Surrogate-model predictions

[ML-r2SCAN+rVV10] film of tetragonal YB4(001) on hexagonal Cr2AlC(0001): work of separation W_sep = 4.25 J m-2
[ML-r2SCAN+rVV10] film of hexagonal LaGa2(10-11) on half-Heusler NbFeSb(110) (remark: this method failed a lab check: work of separation): work of separation W_sep = 2.61 J m-2
[ML-r2SCAN+rVV10] Pmmn TaNi3(010) on I-42d AgInTe2(110) (remark: this method failed a lab check: work of separation): work of separation W_sep = 2.49 J m-2
[ML-r2SCAN+rVV10] film of hexagonal TiB2(0001) on orthorhombic Pd3S(001): work of separation W_sep = 4.76 J m-2
[ML-r2SCAN+rVV10] film of cubic SrTl(100) on tetragonal CuAl2(110): work of separation W_sep = 1.82 J m-2
[ML-r2SCAN+rVV10] film of hexagonal Hf(10-11) on hexagonal Hf5Ge3(10-10): work of separation W_sep = 3.87 J m-2
[ML-r2SCAN+rVV10] Ag(001) on top of spinel-structured MgGa2O4(001) (remark: this method failed a lab check: a work of adhesion's change between two substrates): work of separation W_sep = 0.82 J m-2
[ML-r2SCAN+rVV10] C2/m TaSb2(001) on P21 Te2O5(001) (remark: this method failed a lab check: work of separation): work of separation W_sep = 2.56 J m-2
[ML-r2SCAN+rVV10] film of tetragonal Ni2B(101) on tetragonal TlSe(211) (remark: this method failed a lab check: work of separation): work of separation W_sep = 2.07 J m-2
[ML-r2SCAN+rVV10] I4/mmm SrGa4(112) on P-4m2 InGaAs2(100) [zincblende (110)] (remark: this method failed a lab check: work of separation): work of separation W_sep = 1.13 J m-2
[ML-r2SCAN+rVV10] film of B2 HoRh(110) on cubic CdTe(110) (remark: this method failed a lab check: work of separation): work of separation W_sep = 1.6 J m-2
[ML-r2SCAN+rVV10] film of hexagonal Sr3GaN3(0001) on rhombohedral Bi2GeTe4(0001): work of separation W_sep = 0.56 J m-2
[ML-r2SCAN+rVV10] film of orthorhombic SrCaGe(100) on orthorhombic FeSe2(010): work of separation W_sep = 1.74 J m-2
[ML-r2SCAN+rVV10] film of cubic Fe(110) on hexagonal Ru7B3(10-10): work of separation W_sep = 4.83 J m-2
[ML-r2SCAN+rVV10] film of hexagonal Zr(0001) on CsCl-type NdCd(111): work of separation W_sep = 2.72 J m-2
[ML-r2SCAN+rVV10] Cmcm BaPd(010) on Ibam V6Si5(110): work of separation W_sep = 1.98 J m-2
[ML-r2SCAN+rVV10] film of orthorhombic BaPd(111) on bcc Mo(100): work of separation W_sep = 2.53 J m-2
[ML-r2SCAN+rVV10] film of foordite SnNb2O6(100) on monoclinic Ta2O5(100): work of separation W_sep = 0.2 J m-2
[ML-r2SCAN+rVV10] film of tetragonal CdSnAs2(101) on chalcopyrite AgGaTe2(101): work of separation W_sep = 0.73 J m-2
[ML-r2SCAN+rVV10] film of CsCl-type NdZn(110) on cubic TbNiSb(110) (remark: this method failed a lab check: work of separation): work of separation W_sep = 2.23 J m-2
[ML-r2SCAN+rVV10] film of fcc Cu(100) on cubic SrMg(100): work of separation W_sep = 2.11 J m-2
[ML-r2SCAN+rVV10] P63/mmc Zn(0001) on I4/mmm La2O2Te(101) (remark: this method failed a lab check: work of separation): work of separation W_sep = 0.69 J m-2
[ML-r2SCAN+rVV10] film of perovskite Ti3AlC(100) on cubic CaSe(100) (remark: this method failed a lab check: work of separation): work of separation W_sep = 1.47 J m-2
[ML-r2SCAN+rVV10] Fm-3m Ir(100) on P-4m2 CdZnTe2(001) [zincblende (100)] (remark: this method failed a lab check: work of separation): work of separation W_sep = 2.43 J m-2